Surrogate-model predictions

rutile SnO2, nearest-neighbour configuration of Te occupying one O site and the Ba_Sn substitutional defect; ML-HSE06 (remark: shallow levels aren't counted); E(0/-2) − E_VBM: 2.21 eV
monoclinic Ga2O3, Sn_Ga-Y_Ga complex; ML-HSE06; binding energy evaluated at mid-gap: -0.03 eV
zinc-blende AlAs, P on Al's site next to interstitial O; surrogate HSE06; binding energy with pair and constituents neutral: 0.53 eV
wurtzite GaN, Mn at a site normally held by Ga next to Fe on the Ga sublattice; ML-HSE06; binding energy (positive if they attract) (Fe_Ga(0) + Mn_Ga(-1) → Fe_Ga–Mn_Ga(-1)): 0.22 eV
BN (space group F-43m), Au on interstitial sites carrying total charge -1, zinc-blende; surrogate r2SCAN; energy barrier for diffusion (excluding formation): 2.67 eV
θ-Al2O3, Se_O-Na_i complex; ML-HSE06; binding energy of the +1 complex: 0.18 eV
zircon-type HfSiO4, Ag_Si-Re_Hf pair; ML-predicted HSE06 (remark: shallow levels aren't counted); ε(+2/+1) − E_V: 1.22 eV
low quartz (SiO2), B on the Si sublattice adjacent to a single Si vacancy; estimated HSE06 (remark: shallow levels aren't counted); ε(+1/0) − E_V: 0.7 eV
3C-SiC, Re(Si) diffusing via V(Si) with charge +2; ML-r2SCAN; migration energy: 5.57 eV
2H-tungsten disulfide (space group P6₃/mmc), complex formed by a vanadium interstitial defect and a substitutional boron impurity at the tungsten site; ML-HSE06; binding energy (positive if they attract) (between neutral defects): 4.03 eV
o-HfO2 (space group Pca21), Sc_Hf-Ni_i pair; surrogate HSE06 (remark: shallow levels aren't counted); ε(+2/+1) referenced to the valence band edge: 1.42 eV
In2O3 (space group Ia-3), interstitial N [-1], bixbyite; estimated r2SCAN; long-range migration barrier: 1.82 eV
silicon, interstitial Cl next to interstitial Li; ML-predicted HSE06; binding energy (Fermi level at mid-gap): -0.04 eV
orthorhombic Si2N2O, first-neighbour pair formed by Ca at a site normally held by Si and substitutional N on the O site; ML-estimated HSE06 (remark: shallow levels aren't counted); transition level above valence band (-2/-3): 4.02 eV
monoclinic ZrO2, one Al atom in place of a host Zr atom immediately neighbouring the Cr interstitial; ML-HSE06 (remark: shallow levels aren't counted); transition level above valence band (-1/-2): 5.1 eV
fluorite CeO2, Ce vacancy beside a vacancy on the Ce site; ML-predicted HSE06 (remark: shallow levels aren't counted); CBM-referenced depth of ε(-6/-8): 1.2 eV
diamond (C), Sb_C substitution beside S on the C site; ML-predicted HSE06; binding energy (positive if they attract) (S_C(0) + Sb_C(+1) → S_C–Sb_C(+1)): 0.3 eV
2H-molybdenum(IV) sulfide, Na substitutional on Mo complexed with interstitial vanadium; estimated hybrid DFT (HSE06); binding energy (positive if they attract) (Na_Mo(-2) + vanadium_i(+2) → Na_Mo–vanadium_i(0)): 2.37 eV
zinc-blende GaAs (space group F-43m), Al_Ga-H_i pair; ML-HSE06; binding energy evaluated at mid-gap: 0.08 eV
Sc2O3, Re_Sc-V_Sc pair in charge state -3, bixbyite; ML-estimated HSE06; long-range migration barrier: 2.91 eV
CuAu-type InGaAs2, Li_In-Mo_In complex, an ordered alloy; estimated HSE06; binding energy of the 0 complex: 0.41 eV
wurtzite AlN, Sn-on-Al substitution and a single Hf atom replacing Al side by side; ML-HSE06; binding energy with the Fermi level at the conduction band's bottom: 1.27 eV
ZrSiO4 (space group I41/amd), migration of interstitial In, zircon-type, charge +3; ML-HSE06; activation energy for migration: 0.47 eV
wurtzite ZnO, S occupying one O site paired with a single Sn atom replacing Zn at nearest-neighbour distance; ML-HSE06; E_B (neutral): -0.01 eV